# Neural-network predictions

Compound & Symmetry & Theory & Result \\
\hline
rhombohedral KPt2Te3 & R-3m & ML-r2SCAN+rVV10 & hole mass 0.8 m_e \\
orthorhombic NaCuO2 (sodium cuprate(III)) & Pnnm & ML-DFT-r2SCAN & hole mass 3.2 m_e \\
PbGeClF3 & P213 & ML-r2SCAN+rVV10 & hole mass 4 m_e \\
monoclinic ZrP2O7 (zirconium(IV) pyrophosphate) & P21 & ML-DFT-r2SCAN & hole mass 7 m_e \\
monoclinic GdBi3O6 & Cm & ML-r2SCAN+rVV10 & hole mass 2.2 m_e \\
monoclinic ordered RbBr0.2Cl0.8 & C2/m & ML-r2SCAN+rVV10 & hole mass 4 m_e \\
tetragonal Ac2CdHgAs2Se2 & I-4m2 & ML-r2SCAN+rVV10 & hole mass 0.5 m_e \\
triclinic Na6Mg6Si3Sb4As3 & P-1 & ML-r2SCAN+rVV10 & hole mass 0.9 m_e \\
Gd6Y6OsRuO24 & P-1 & ML-DFT-r2SCAN & hole mass 7 m_e \\
monoclinic RbTlPdSe5 & P21/m & ML-DFT-r2SCAN & hole mass 1.1 m_e \\
rhombohedral CoNi4O8 & R-3m & ML-r2SCAN+U & hole mass 2.4 m_e \\
rhombohedral RbGaAl2Br8 & R-3 & ML-r2SCAN+rVV10 & hole mass 4 m_e \\
cubic K4Pa3NbO12 & Im-3m & ML-DFT-r2SCAN & hole mass 1.5 m_e \\
monoclinic K2ZrI4Cl2 & C2/m & ML-r2SCAN+rVV10 & hole mass 1.0 m_e \\
rhombohedral NbHSe2 & R3m & ML-r2SCAN+rVV10 & hole mass 0.9 m_e \\
tetragonal Sr3CrSbO7 & I4mm & ML-r2SCAN+U & hole mass 2.6 m_e \\
monoclinic AgYb2F7 & P21 & ML-DFT-r2SCAN & hole mass 15 m_e \\
SrCuScTeS2 & Cmcm & ML-DFT-r2SCAN & hole mass 0.5 m_e \\
triclinic NaLiTi4V6O24 & P-1 & ML-DFT-r2SCAN & hole mass 8 m_e \\
monoclinic Ni5(TeO3)4F2 & C2/c & ML-r2SCAN+U+rVV10 & hole mass 7 m_e \\
triclinic Mn13H14K6O3 & P-1 & ML-r2SCAN+rVV10 & hole mass 10 m_e \\
monoclinic LiNbO2F2 & Pc & ML-DFT-r2SCAN & hole mass 4 m_e \\
rhombohedral Na2LiGaBr6 & R3 & ML-r2SCAN+rVV10 & hole mass 4 m_e \\
monoclinic Li2Tl2PuS4 & C2/m & ML-DFT-r2SCAN & hole mass 1.3 m_e \\
monoclinic Fr2IF7 & C2/c & ML-DFT-r2SCAN & hole mass 20 m_e \\
rhombohedral MgGa2TiO6 & R3 & ML-DFT-r2SCAN & hole mass 3.2 m_e \\
orthorhombic La3ZrO6 & Cmc21 & ML-r2SCAN+U & hole mass 4 m_e \\
orthorhombic Lu3NS3 & Pnma & ML-DFT-r2SCAN & hole mass 1.0 m_e \\
PbCrRhO4 & R-3m & ML-r2SCAN+U & hole mass 1.9 m_e \\
orthorhombic Li2PuF6 & Immm & ML-DFT-r2SCAN & hole mass 17 m_e \\
orthorhombic Hf2ZrSc6O15 & Pnma & ML-DFT-r2SCAN & hole mass 2.2 m_e \\
K4Zn2HgGeP4 & P-1 & ML-r2SCAN, without spin-orbit coupling, averaged at 300 K & mean hole effective mass m_h* 1.1 m_e \\